Estimated by a model fitted to DFT

ML-estimated HSE06 gives magnesium at a gallium site next to a nickel interstitial in zinc-blende GaAs [F-43m] a binding energy associated with Mg_Ga(-1) + Ni_i(+1) → Mg_Ga–Ni_i(0) of 0.52 eV.

ML-HSE06 predicts that Ca replacing a Ge atom next to K substituting for Ge in rutile GeO2 [P42/mnm] has a binding energy associated with Ca_Ge(0) + K_Ge(0) → Ca_Ge–K_Ge(0) of 2.42 eV.

ML-HSE06 gives the F-on-N substitution and the La_B substitutional defect side by side in bulk hexagonal BN an energy gain upon F_N(+1) + La_B(0) → F_N–La_B(+1) of 3.16 eV.

ML-predicted HSE06 predicts that a nearest-neighbor pair of a niobium atom occupying an aluminum site and lanthanum on the aluminum site in α-Al2O3 has a binding energy when E_F lies at the conduction band's bottom of 0.73 eV.

surrogate HSE06 predicts that the F_O-Co_i complex in β-Ga2O3 has a binding energy (positive if they attract) (F_O(+1) + Co_i(+1) + 2 e⁻ → F_O–Co_i(0)) of -0.27 eV.